ML estimates for real and hypothetical materials (not calculations):

an ML model of a learned potential run on amorphous Si5Sb9Se72S14 (at.%) finished: volumetric mass density = 3.94 g/cc
an ML model of a learned potential run on amorphous In4Si7Sb46Se43 (at.%) finished: volumetric mass density = 5.17 g/cc
an ML model of a learned potential run on amorphous Si50Mg42Y8 oxide finished: volumetric mass density = 2.84 g/cc
an ML model of a learned potential run on amorphous Ga6Ge9S85 (at.%) finished: volumetric mass density = 2.25 g/cc